amorphous 56.3TiO$_2$-19.8B$_2$O$_3$-24ZrO$_2$ (mol%) by ML-r2SCAN+rVV10 (remark: a learned potential made the glass) → Young's modulus E 101 GPa
Pu4Al8Fe3Ni8 (P-3m1) by ML-r2SCAN meta-GGA → estimated E$_g$ 0.0 eV
a-Ni$_{60}$Hf$_{15}$N$_{15}$Co$_{10}$ by ML-r2SCAN meta-GGA (remark: a learned potential made the glass) → formation energy relative to the pure elements -0.2 eV/atom
NiFe$_2$ (Fm$\bar{3}$m) by ML-r2SCAN meta-GGA → average linear thermal expansion coefficient at 300 K 11 ppm/K
La$_3$ScFe$_2$Sb$_6$ (P4/mmm) by ML-r2SCAN meta-GGA → plasma frequency ω$_p$ 3.2 eV
La4In2O (P21/m) by ML-r2SCAN+rVV10 → formation energy per atom -1.2 eV/atom
Dy(0001) [P6$_3$/mmc]/Na$_2$S$_5$(110) [Pnma] by ML-r2SCAN+rVV10 (remark: this method failed a lab check) → work of separation per unit area 4.1 J/m2
MgCd$_2$Se$_3$ (Cmc2$_1$) by ML-r2SCANh → static ε$_r$ 8